Estimates from a network trained on simulations for materials that may not exist (not first-principles results)

I41/amd YPO4(100) on C2/c LiTa3O8(110) / ML-r2SCAN+rVV10 (remark: this method failed a lab check) / work per unit area to separate the interface into two free surfaces 1.24 J/m^2
film of KF(100) (Fm-3m) on GdScO3(110) (Pnma) / ML-r2SCAN+rVV10 (remark: this method failed a lab check) / work per unit area to separate the interface into two free surfaces 0.82 J/m^2